Values estimated by a neural network for possibly hypothetical materials:

Task: estimate the ML-r²SCAN+rVV10 result for the (301) face of As2S5 (Fdd2, orthorhombic).
Answer: surface energy 0.22 J/m2

Task: estimate the ML-r2SCAN meta-GGA result for the (101) face of Co2GeS4 (I-4, tetragonal).
Answer: surface energy 0.64 J/m2